Crystal; Symmetry; System; Functional; WF [eV]
TaCr6Al; Pm-3; (111) surface; ML-DFT (r2SCAN); 3.97
tetragonal Sr5Hg3; I4/mcm; (301) face; ML-DFT (r2SCAN); 2.65